Properties predicted by machine learning.

BaH2 (P-4, tetragonal) by ML-DFT (r2SCAN) => incompressibility 28.3 GPa
BaInO2 (R-3m) by ML-DFT (r2SCAN) => formation energy from the elements -2.02 eV per atom
BaThN2 (P4/nmm, tetragonal), barium on the thorium site, growth conditions giving the lowest defect formation energy by ML-r2SCAN with HSE06 band edges (remark: further charges may be stable) => defect formation energy E^f for a mid-gap Fermi level 2.21 eV
amorphous Al33La34Zr22Hf11 oxide by ML-r2SCAN with HSE06's shift (remark: a learned potential made the glass; this method failed a lab check) => predicted optical band gap (Tauc) 5.49 eV
Ti6CrGa5(1 0 5) slab (Immm, orthorhombic) by ML-RPBE => energy of chlorine adsorption with the revised Perdew–Burke–Ernzerhof (RPBE) functional -2.23 eV
H17C19BrN10O6 (P4/mmm, tetragonal) by ML-HSEsol => predicted VBM–CBM gap 3.12 eV
BaPtTe2(3 1 0) slab (P4/mbm, tetragonal), from the bulk band edges by ML-hybrid DFT (HSE06) => IP 4.80 eV
cubic zinc sulfide (110) covered by cubic LaRh2(111) by ML-r2SCAN+rVV10 with HSE06 band edges (remark: this method failed a lab check) => Schottky barrier Φn 1.24 eV
Hf8O9 (C2/m), (11-1) surface by ML-DFT (r2SCAN) => surface energy per unit area 1.57 J m⁻²
amorphous Hf0.86Sr0.11Al0.03Ox by ML-r2SCAN+rVV10 (remark: a learned potential made the glass) => mass density (ρ) 8.73 g/cc
Ca7AgRh3Au15(10-18) slab (P6_3/mmc, hexagonal) by ML-DFT (r2SCAN) => WF 3.87 eV
La2CaP4 (Fdd2, orthorhombic) by ML-r2SCAN and r2SCAN+rVV10 => low-frequency dielectric constant 19.2